Machine-learning estimates for known or invented materials:

[ML-r²SCAN] SrLa3In2 [Pmm2]: N(E_F) = 0.642 per eV per atom
[ML-r²SCAN] YbCu10Ge4Au4 [Amm2]: N(E_F) = 0.377 per eV per atom
[ML-r²SCAN] intermetallic Sr7VMo49W [R-3m]: N(E_F) = 0.611 per eV per atom
[ML-r2SCAN+rVV10] cobalt niobium sulfide CoNbS4 [Pmn2_1]: N(E_F) = 0.089 per eV per atom